Estimates, from a fitted model

# ML-estimated elastic constant C44 [GPa]; ML-estimated hardness [GPa]; ML-estimated heat conductivity [W/mK]
Ag0.82Ge0.18: 30.3 2.57 45.5
Ni2.0644Cu0.8848Al0.9088Be0.142: 118 4.25 63
CBr3: 4.43 0.74 1.53
Mo3Sb6.9Bi0.1: 68 4.10 4.91
Sn0.1Pb0.9S: 23.4 0.68 1.09
germanium carbide: 178 24.4 536
Ge5OsPt6: 40.8 5.3 6.5
Ba2La2ZnTe2O12 [R-3, no. 148]: 47.2 5.5 1.62
PbMg0.5Nb0.5O3: 72 6.0 1.61
Tm3Ga5O12: 93 13.9 7.0